Co4Sn3 in I4/mmm by ML-r²SCAN → E_f 0.16 eV/atom
Ba6Ga2O in P21/c by ML-HSE → estimated E_gap 0.00 eV
TiAl (101)/CoSi (110) stack by ML-r2SCAN+rVV10 (remark: this method failed a lab check) → interfacial cleavage energy 3.43 J m⁻²
Co6PdSb4 in P-6m2 by ML-r²SCAN → estimated E_gap 0.00 eV
Cu (001)/CaF2 (110) stack by ML-r2SCAN+rVV10 with HSE06 band edges → n-type Schottky barrier 4.24 eV
MgAs2 in I4122, point defect Se_As by ML-r2SCAN with HSE06 band edges (remark: further charges may be stable) → (+1/0) CTL above the VBM 1.33 eV
1L-MoSSe (S side down)/Al (111) by ML-r2SCAN+rVV10 with HSE06 band edges (remark: this method failed a lab check) → n-type Schottky barrier 0.28 eV
K2MgSnO4 in I-4, point defect Sc_Mg, defect formation energy minimized over growth conditions by ML-r2SCAN with HSE06 band edges (remark: further charges may be stable) → formation energy for E_F in the middle of the band gap -0.58 eV
In0.875Al0.125As0.6875P0.3125/Al0.25Ga0.75As0.0625Sb0.9375 grown on In0.125Ga0.875As(001) by ML-HSE06+SOC (remark: this method failed a lab check) → hole barrier from In0.875Al0.125As0.6875P0.3125 into Al0.25Ga0.75As0.0625Sb0.9375 -0.89 eV
Ni4Pd3Pt in P6222 by ML-r²SCAN → E_f 0.01 eV/atom
Ca2FeIr4Ge3 in P-4m2 by ML-r2SCAN, quasi-harmonic to first order → direction-averaged linear expansion coefficient α_L(300 K) computed with the r2SCAN functional 9.0 ×10⁻⁶ K⁻¹
amorphous Al1O0.6N0.6 on Si3Ge by ML-r2SCAN with hybrid band edges (remark: a learned potential made the glass; this method failed a lab check) → conduction-band offset ΔE_c (barrier for electrons) 1.33 eV